Machine-learning estimates, not calculations

Compound, Symmetry, Case, Functional, Result
alpha-Al2O3, R-3c, Cd on Al's site next to interstitial O, estimated HSE06, "E_bind (Cd_{Al}′ + O_{i}′′ ⇌ (Cd_{Al}-O_{i})′′′, positive if bound) -0.39 eV"
monoclinic hafnium oxide, -, complex of vanadium in an interstitial position and a Ca-on-Hf substitution, surrogate HSE06, "E_bind (Ca_{Hf}′′ + vanadium_{i}× ⇌ (Ca_{Hf}-vanadium_{i})′′, positive if bound) 0.4 eV"